Approximate values from a learned model for known or invented materials (not first-principles results):

LaCuGe (P6₃/mmc), neutral La vacancy (V_La), La-rich by ML-r2SCAN meta-GGA => defect formation energy 4.2 eV
AgFe(SeO3)2 (R-3), neutral Se vacancy, Se-rich by ML-r²SCAN+U => defect formation energy 4.4 eV
Nb₃Si₄ (R3̄), neutral Si vacancy (V_Si), Si-rich by ML-r2SCAN meta-GGA => defect formation energy 1.1 eV
RbNbTeO₆ (Imma), neutral O vacancy (V_O), O-rich by ML-DFT (PBEsol) => defect formation energy 2.2 eV
Hf15Zr2N10 (C2/m), neutral N vacancy, N-rich by ML-r2SCAN meta-GGA => defect formation energy 3.7 eV
Hf₅V₅O₁₄ (C2/m), neutral O vacancy (Vac_O), O-rich by ML-r²SCAN+U => defect formation energy 6.1 eV
Sr₂PrSbO₆ (P2₁/c), neutral O vacancy (V_O), O-rich by ML-HSE06 hybrid DFT => defect formation energy 4.6 eV
Ca₂SnO₄ (P4₁22), neutral O vacancy (V_O), O-rich by ML-r2SCAN meta-GGA => defect formation energy 4.9 eV
CaBi2O4 (Pnma), neutral Bi vacancy, Bi-rich by ML-r2SCAN meta-GGA => defect formation energy 4.4 eV
Mn₅CP₂ (Pmna), neutral C vacancy (V_C), C-rich by ML-r2SCAN meta-GGA => defect formation energy 0.6 eV
Li₂SrSe₂ (P3̄m1), neutral Se vacancy (V_Se), Se-rich by ML-r2SCAN meta-GGA => defect formation energy 5.1 eV
Ba₂GaTe₂S (Cc), neutral Ba vacancy (V_Ba), Ba-rich by ML-r2SCAN meta-GGA => defect formation energy 4.9 eV